Surrogate-model predictions

Substitutional vanadium neighboring substitutional Bi in diamond cubic Si was studied in surrogate HSE06 hybrid DFT, where its pair binding energy (Fermi energy at mid-gap, positive = bound) equals 0.51 eV.